# Approximate values from a learned model for real and hypothetical materials

triclinic Si10H14B2Cl4MgN2O4 in P-1
functional: ML-r2SCAN+rVV10
vibrational contribution to the free energy at 200 K: 137.3 meV/atom

hexagonal NbBiPt2S2 in P-6
functional: ML-r2SCAN+rVV10
vibrational contribution to the free energy at 200 K: 5.8 meV/atom

Rh2Sb in P4/nmm
functional: ML-r2SCAN meta-GGA
vibrational contribution to the free energy at 200 K: 1.8 meV/atom

triclinic Rb4FeO3 in P-1
functional: ML-r2SCAN+U+rVV10
vibrational contribution to the free energy at 200 K: 3.8 meV/atom

orthorhombic Ca5V4 in Cmce
functional: ML-r2SCAN meta-GGA
vibrational contribution to the free energy at 200 K: 1.3 meV/atom

rhombohedral TlBSe2 in R-3m
functional: ML-r2SCAN meta-GGA
vibrational contribution to the free energy at 200 K: 6.8 meV/atom

rhombohedral Ni3Mg(OH)6I2 in R-3m
functional: ML-r2SCAN meta-GGA
vibrational contribution to the free energy at 200 K: 129.8 meV/atom

monoclinic AgAlGeO4 in P2
functional: ML-r2SCAN meta-GGA
vibrational contribution to the free energy at 200 K: 59.2 meV/atom

Na6CdO4 in P63mc
functional: ML-r2SCAN meta-GGA
vibrational contribution to the free energy at 200 K: 28.9 meV/atom

triclinic K4BaHgAs3P2 in P1
functional: ML-r2SCAN+rVV10
vibrational contribution to the free energy at 200 K: -10.8 meV/atom

rhombohedral ScNi2AuF10 in R3
functional: ML-r2SCAN+rVV10
vibrational contribution to the free energy at 200 K: 37.5 meV/atom

BeCl2 in P42/nmc
functional: ML-r2SCAN+rVV10
vibrational contribution to the free energy at 200 K: 39.9 meV/atom